# Approximate values from a learned model for known or invented materials

Fm-3m LiCl(100) on Fd-3m Ge(110), fit 2; ML-r2SCAN+rVV10 (remark: this method failed a lab check); work of separation 0.22 J/m²
film of Pmn2_1 WTe2(001) on Fm-3m SrS(100); ML-r2SCAN+rVV10 (remark: this method failed a lab check); work of separation 0.33 J/m²
P63/m Nb3Se4(10-10) on R-3m MgCN2(01-12); ML-r2SCAN+rVV10 (remark: this method failed a lab check); work of separation 0.69 J/m²
film of P6_3/mmc Cr2AlC(10-10) on Pm-3m TbMg(110), fit 3; ML-r2SCAN+rVV10 (remark: this method failed a lab check); work of separation 2.27 J/m²
film of Fm-3m DyH2(111) on Pm-3m FeNi3(111); ML-r2SCAN+rVV10 (remark: this method failed a lab check); work of separation 2.70 J/m²
film of R-3m Ti8C5(0001) on P-4m2 Si3Ge(112) [diamond structure (110)]; ML-r2SCAN+rVV10 (remark: this method failed a lab check); work of separation 4.10 J/m²
film of R-3m BaNiF6(11-20) on P4/mbm KAlF4(001); ML-r2SCAN+rVV10 (remark: this method failed a lab check); work of separation 0.25 J/m²
film of I4/mmm In(101) on P6_3/mmc AuSn(0001); ML-r2SCAN+rVV10 (remark: this method failed a lab check); work of separation 1.69 J/m²
film of Pm-3m Ni3Ge(110) on Pnma NdRhO3(011); ML-r2SCAN+rVV10 (remark: this method failed a lab check); work of separation 3.16 J/m²
film of Pm-3m YMg(100) on Pnma PrScO3(100); ML-r2SCAN+rVV10 (remark: this method failed a lab check); work of separation 1.75 J/m²
film of R3c Ag3AsS3(11-20) on P-3m1 La2O3(0001), fit 3; ML-r2SCAN+rVV10 (remark: this method failed a lab check); work of separation 0.65 J/m²
film of P-3m1 CaI2(0001) on Fm-3m SnF3(100); ML-r2SCAN+rVV10 (remark: this method failed a lab check); work of separation 0.13 J/m²
P63/mcm Ta5N6(0001) on Pnma Ir3Si4(100); ML-r2SCAN+rVV10 (remark: this method failed a lab check); work of separation 3.04 J/m²
film of P3_121 Se(10-10) on P2_1/m HfS3(001); ML-r2SCAN+rVV10 (remark: this method failed a lab check); work of separation 0.24 J/m²
film of Pm-3m LaPb3(110) on P4_2/mnm TiO2(110); ML-r2SCAN+rVV10 (remark: this method failed a lab check); work of separation 1.44 J/m²
film of Pm-3m GaCo(110) on Cmc2_1 Bi2SiO5(110); ML-r2SCAN+rVV10 (remark: this method failed a lab check); work of separation 0.92 J/m²